Surrogate-model predictions

| compound | symmetry | case | theory | remark | result |
|---|---|---|---|---|---|
| h-BN | P63/mmc | C on N's site next to K on B's site | ML-HSE | - | binding energy (positive means attraction) for C_{N} (q = -1) + K_{B} (q = -1) -> (C_{N}-K_{B}) (q = -2) 0.29 eV |
| 4H-SiC | P63mc | defect pair of a K interstitial defect and an As-on-C substitution (K_{i}–As_{C}) | estimated HSE | - | binding energy (positive means attraction) for neutral defects -0.03 eV |
| zincblende InP | - | N interstitial migration, singly negative | ML-predicted r²SCAN | - | migration barrier 1.52 eV |
| monoclinic HfO2 | P21/c | interstitial Li next to interstitial N | surrogate HSE | shallow levels aren't counted | ε(2−/0) − Ev 3.43 eV |
| cubic Y2O3 | - | defect pair of a H interstitial defect and a Cu interstitial defect (H_{i}–Cu_{i}) | estimated HSE | - | binding energy (positive means attraction) for Cu_{i} (q = +1) + H_{i} (q = -1) -> (Cu_{i}-H_{i}) (q = 0) 0.62 eV |
| β-Si3N4 | - | Ti interstitial migration, net charge +4 | ML-r²SCAN | - | migration barrier 0.58 eV |
| anatase TiO2 | I41/amd | S on O's site next to a vacancy of O | ML-estimated HSE | - | binding energy (positive means attraction) for S_{O} (q = +2) + V_{O} (q = +2) -> (S_{O}-V_{O}) (q = +4) 0.1 eV |
| zincblende GaAs | - | defect pair of a Zr-on-Ga substitution and a Sr-on-Ga substitution (Zr_{Ga}–Sr_{Ga}) | ML-estimated HSE | - | binding energy (positive means attraction) for EF at midgap 0.32 eV |
| diamond cubic Si | Fd-3m | defect pair of a K interstitial defect and a Fe interstitial defect (K_{i}–Fe_{i}) | ML-estimated HSE | shallow levels aren't counted | ε(+/2+) − Ev 0.35 eV |
| ordered crystalline InGaZnO4 | - | Co interstitial migration, singly positive | ML-predicted HSE | - | migration barrier 0.5 eV |
| wurtzite AlN | P63mc | Te on N's site next to W on Al's site | ML-predicted HSE | - | binding energy (positive means attraction) for Te_{N} (q = +1) + W_{Al} (q = +2) -> (Te_{N}-W_{Al}) (q = +3) -0.61 eV |
| tetragonal SrTiO3 | - | defect pair of a Nb-on-Sr substitution and a Ga-on-Ti substitution (Nb_{Sr}–Ga_{Ti}) | estimated HSE | - | binding energy (positive means attraction) for Ga_{Ti} (q = -1) + Nb_{Sr} (q = +2) -> (Ga_{Ti}-Nb_{Sr}) (q = +1) 0.17 eV |
| periclase (MgO) | - | defect pair of a Cr interstitial defect and a La-on-Mg substitution (Cr_{i}–La_{Mg}) | estimated HSE | - | binding energy (positive means attraction) for La_{Mg} (q = +1) + Cr_{i} (q = +1) -> (La_{Mg}-Cr_{i}) (q = +2) -0.35 eV |
| rutile GeO2 | - | defect pair of a Be interstitial defect and a C-on-Ge substitution (Be_{i}–C_{Ge}) | ML-HSE | shallow levels aren't counted | ε(0/2+) − Ev 3.25 eV |
| cubic Sc2O3 | - | defect pair of a Fe interstitial defect and a Cu interstitial defect (Fe_{i}–Cu_{i}) | ML-HSE | - | binding energy (positive means attraction) for Cu_{i} (q = -1) + Fe_{i} (q = 0) -> (Cu_{i}-Fe_{i}) (q = -1) 0.67 eV |
| zincblende CdTe | - | Ti interstitial migration, net charge +4 | surrogate r²SCAN | - | migration barrier 1.35 eV |